Surrogate-model predictions for known or invented materials (not simulated directly).

At the ML-r²SCAN+U level, ScTi2GeSbO10 in P63/m shows an estimated smallest direct band-gap energy E_g,dir of 3.07 eV.